Estimated by a model fitted to DFT

Compound  Functional  Remark  Result
Ni2B (112) with an Ir (001) overlayer  ML-estimated r2SCAN+rVV10  this method has passed no lab check, and failed one on pairs that react  work of separation (WoS) 4.9 J/m²
HfS2 (0001)/Ca4As2O (001)  ML-estimated r2SCAN+rVV10  -  work of interfacial separation 0.6 J/m²
NbRh3 (100)/CuInS2 (110)  ML-estimated r2SCAN+rVV10  this method failed a lab check: work of separation  work of interfacial separation 2.4 J/m²
Nb2Se (100)/OsSi (110)  ML-estimated r2SCAN+rVV10  this method failed a lab check: work of separation  work of interfacial separation 2.5 J/m²
VTc (110)/SnNb2O6 (11-1)  ML-estimated r2SCAN+rVV10  this method failed a lab check: work of separation  work of interfacial separation 1.7 J/m²
Cs (110)/MgB4 (101)  ML-estimated r2SCAN+rVV10  this method failed a lab check: work of separation  work of interfacial separation 0.7 J/m²
TmAu (100)/PdCu3 (100)  ML-estimated r2SCAN+rVV10  -  work of interfacial separation 3.5 J/m²
Fm-3m NiSi2(110) on I4/mmm TiGa3(001)  ML-estimated r2SCAN+rVV10  -  work of interfacial separation 2.9 J/m²